ML-HSE06 with spin–orbit coupling gives Si0.15625Ge0.84375/MgS on GaSb(001) (remark: this method failed a lab check) a valence band offset of Si0.15625Ge0.84375 with respect to MgS of 2.4 eV.
ML-r2SCAN+U+rVV10 gives CoRe2Se8·4H2O (No. 2) a conduction-band effective mass of 4 m0.
ML-HSE06 predicts that Ga3Fe5O12 (No. 146) has an estimated electronic band gap of 3.3 eV.
ML-r2SCAN+rVV10 with HSE06 band edges gives P4/nmm WO3(001) on Fm-3m SrO(100), fit 2 a valence band offset of WO3 with respect to SrO of -1.5 eV.
ML-r²SCAN gives Hf4GaB6 (No. 187) a heat of formation of -0.9 eV atom⁻¹.
ML-r²SCAN gives a neutral Fe vacancy in Y3Fe4B4N3 (I4/mmm) (Fe-rich) a ΔEf of 1.4 eV.
ML-r²SCAN gives Cu3S2 (No. 8) a B0 of 85 GPa.
ML-r²SCAN predicts that the V_{Sn}[0] defect in Sn3BN3 (No. 176) (Sn-rich growth conditions) has a ΔEf of 1.1 eV.
ML-HSE06 with spin–orbit coupling predicts that the junction between In0.3125Al0.1875Ga0.5Sb and Ga0.75Al0.25Sb, coherently strained to (001)-oriented InAs (remark: this method failed a lab check) has a valence band offset of In0.3125Al0.1875Ga0.5Sb with respect to Al0.25Ga0.75Sb of 0.1 eV.
ML-r²SCAN predicts that BaPd(TeO3)2 (No. 15) has a conduction-band effective mass of 3 m0.
ML-r2SCAN+rVV10 gives a dilute Ni solute in Bi (R-3m) an E_sol relative to the pure solute element of 1.8 eV.
ML-r²SCAN gives Nb3Al4SbO16 (C2) a static relative permittivity of 22.
ML-r²SCAN gives the (1 1 0) surface plane of Sb6O (No. 12) an E_surf of 0.2 J/m².
ML-r²SCAN gives Si2PNCl2 (P3) (remark: without LO-TO splitting) an ω_max(Γ) of 974 cm-1.
ML-r²SCAN gives Fe13Ag3 (No. 123) a B0 of 152 GPa.
ML-r2SCAN+U gives C17H16ClNO (No. 4) (at T = 300 K) a lattice thermal conductivity without isotope scattering of 1.3 W/m·K.